Approximate values: calculated results with some random noise added.

The table lists the approximate r2SCAN+rVV10 with HSE06 band edges conduction-band offset (top layer minus the bottom layer) for PtSTe on MoSTe as about -0.5 eV.
At the approximate HSE06 level, the pair binding energy (energy cost of separating the pair) for neutral pair from neutral constituents for the Sb_Si–B_Si pair in Si is 2.2 eV.
This section concerns RhTe on top of Ge(110) (remark: this method failed its lab check), whose φBn in approximate r2SCAN with HSE06 band edges is 0.4 eV.
According to approximate HSE06, the metastable Ec − ε(4+/5+) for the N_i–Sn_Hf pair in monoclinic HfO2 (P2_1/c) (remark: Sn_Hf–N_i(+5) may not be converged) equals about 5.01 eV.
For a system consisting of a bilayer with MoTeSe on top of GeSe (remark: this method failed a lab check: barrier for holes), the approximate r2SCAN+rVV10 with HSE06 band edges valence-band offset (bottom layer minus the top layer) is 1.10 eV.
Using approximate HSE06, we find that the metastable ε(2−/−) − Ev for the Si_Hf–C_O pair in ferroelectric orthorhombic HfO2 is 3.6 eV.
